{"formula": "Au(001) on ThO2(110) (fluorite type)", "xc": "ML-r²SCAN+rVV10 with HSE06 band edges", "electron barrier [eV]": 4.01}
{"formula": "Ir(111) on BeO(10−10) (wurtzite type)", "xc": "ML-r²SCAN+rVV10 with HSE06 band edges", "electron barrier [eV]": 5.95}
{"formula": "Ag(111) on CaTiO3(001) (orthorhombic perovskite type)", "xc": "ML-r²SCAN+rVV10 with HSE06 band edges", "electron barrier [eV]": 0.37}
{"formula": "NiAl(110) on SrMoO4(112) (scheelite type)", "xc": "ML-r²SCAN+rVV10 with HSE06 band edges", "electron barrier [eV]": 0.85}
{"formula": "Ce(111) on Si3N4(10−10) (β-silicon nitride structure)", "xc": "ML-r²SCAN+rVV10 with HSE06 band edges", "electron barrier [eV]": 3.03}
{"formula": "Na(110) on LaInO3(001) (orthorhombic perovskite type)", "xc": "ML-r²SCAN+rVV10 with HSE06 band edges", "electron barrier [eV]": 0.92}
{"formula": "In(101) on Sr-ended SrZrO3(101) (orthorhombic perovskite type)", "xc": "ML-r²SCAN+rVV10 with HSE06 band edges", "electron barrier [eV]": 1.53}
{"formula": "Cu3Au(111) on YOF(0001) (rhombohedral oxyfluoride type)", "xc": "ML-r²SCAN+rVV10 with HSE06 band edges", "electron barrier [eV]": 3.47}